# ML estimates for possibly hypothetical materials (not simulated directly)

We ran ML-r2SCAN on LiMgGeSi2N5 [P21, monoclinic] (remark: without LO-TO splitting) and found that its maximum zone-center phonon frequency (no LO-TO splitting) is 978 cm^-1. We ran ML-r2SCAN on K2Te [P42/mnm, tetragonal] (remark: without LO-TO splitting) and found that its maximum zone-center phonon frequency (no LO-TO splitting) is 137 cm^-1. When Au5Pd2F12 [C2/m, monoclinic] is calculated with ML-r2SCAN+U (remark: without LO-TO splitting), the maximum zone-center phonon frequency (no LO-TO splitting) is 551 cm^-1. When Fe3Cu3IrAuF16 [C2/c, monoclinic] is calculated with ML-r2SCAN (remark: without LO-TO splitting), the maximum zone-center phonon frequency (no LO-TO splitting) is 567 cm^-1. We ran ML-HSE06 on NiP2O7 [C2] (remark: without LO-TO splitting) and found that its maximum zone-center phonon frequency (no LO-TO splitting) is 1206 cm^-1. When ThNI [P4/nmm, tetragonal] is calculated with ML-r2SCAN (remark: without LO-TO splitting), the maximum zone-center phonon frequency (no LO-TO splitting) is 573 cm^-1. When CaTaCl6 [R-3] is calculated with ML-r2SCAN (remark: without LO-TO splitting), the maximum zone-center phonon frequency (no LO-TO splitting) is 342 cm^-1. We ran ML-r2SCAN on GdTl2Si2 [I4/mmm, tetragonal] (remark: without LO-TO splitting) and found that its maximum zone-center phonon frequency (no LO-TO splitting) is 388 cm^-1. We ran ML-r2SCAN on CuRhSnS4 [Imma, orthorhombic] (remark: without LO-TO splitting) and found that its maximum zone-center phonon frequency (no LO-TO splitting) is 382 cm^-1. We ran ML-r2SCAN on Na2CaPaTe2S2 [Pnma, orthorhombic] (remark: without LO-TO splitting) and found that its maximum zone-center phonon frequency (no LO-TO splitting) is 291 cm^-1. We ran ML-r2SCAN+rVV10 on GdAlSb2 [P-4m2, tetragonal] (remark: without LO-TO splitting) and found that its maximum zone-center phonon frequency (no LO-TO splitting) is 280 cm^-1. We ran ML-r2SCAN+rVV10 on MgCd2Sb6 [F222, orthorhombic] (remark: without LO-TO splitting) and found that its maximum zone-center phonon frequency (no LO-TO splitting) is 232 cm^-1. We ran ML-r2SCAN+rVV10 on Y3MgAlSe7 [P63] (remark: without LO-TO splitting) and found that its maximum zone-center phonon frequency (no LO-TO splitting) is 406 cm^-1. When Gd5V2O12 [C2, monoclinic] is calculated with ML-r2SCAN+U (remark: without LO-TO splitting), the maximum zone-center phonon frequency (no LO-TO splitting) is 742 cm^-1. When Cd4Cu4Te3As2I7 [P21, monoclinic] is calculated with ML-r2SCAN+rVV10 (remark: without LO-TO splitting), the maximum zone-center phonon frequency (no LO-TO splitting) is 249 cm^-1. When SrBiO3 [R-3, rhombohedral] is calculated with ML-r2SCAN (remark: without LO-TO splitting), the maximum zone-center phonon frequency (no LO-TO splitting) is 536 cm^-1.